Machine-learning estimates, not calculations

surrogate HSE06 gives the Ge_C-Ti_Si complex in 4H-SiC (space group P63mc) (remark: shallow levels aren't counted) a transition level for +1/0 relative to the VBM of 0.56 eV. ML-predicted HSE06 predicts that a complex of Sb at a site normally held by In and substitutional O on the P site at nearest-neighbour separation in zinc-blende InP (remark: shallow levels aren't counted) has a +1/0 charge-state transition energy above the VBM of 1.08 eV. ML-predicted HSE06 predicts that O replacing an As atom paired with Sc in place of one Ga atom in zinc-blende GaAs has a binding energy (attraction positive) for O_As(+1) + Sc_Ga(0) → O_As–Sc_Ga(+1) of 0.75 eV. ML-estimated HSE06 predicts that Be in place of one In atom next to Hf on the In site in bixbyite In2O3 (remark: shallow levels aren't counted) has a position of the +1/0 level above the VBM of 0.82 eV. ML-r2SCAN predicts that As atom at an interstitial site in the -1 charge state in C (space group Fd-3m) (diamond-cubic) has a rate-limiting migration barrier of 4.83 eV. surrogate HSE06 gives Cd on the Hf sublattice and substitutional S on the O site on neighbouring sites in monoclinic HfO2 (remark: shallow levels aren't counted) a ε(+6/+4) referenced to the valence band edge of 0.4 eV. ML-predicted HSE06 predicts that F at a site normally held by S paired with one Fe atom in place of a host W atom at nearest-neighbour distance in bulk 2H-WS2 (remark: shallow levels aren't counted) has a +1/-1 level below the conduction band minimum of 1.22 eV. ML-HSE06 predicts that Ga on Si's site next to Se on Si's site in diamond cubic Si (space group Fd-3m) (remark: shallow levels aren't counted) has a transition level above valence band (+1/0) of 0.97 eV. surrogate HSE06 gives the nearest-neighbour pair of an extra F atom between lattice sites and one Ba atom in place of a host Zr atom in monoclinic ZrO2 a reaction energy gain for Ba_Zr(0) + F_i(0) → Ba_Zr–F_i(0) of 1.53 eV. ML-predicted HSE06 predicts that the nearest-neighbour pair of the Ge-on-Si substitution and Si substituting for Hf in hafnon (HfSiO4) (remark: shallow levels aren't counted) has a CBM-referenced depth of ε(0/-1) of 2.1 eV. surrogate HSE06 predicts that the Si_Zn-Fe_i complex in InGaZnO4 (space group P2/m) (an ordered alloy) has an equilibrium binding energy at the valence band's top of -2.09 eV. ML-estimated HSE06 predicts that the C_Te-H_i pair in zinc-blende CdTe has a binding energy (positive if they attract) (between neutral defects) of 2.48 eV.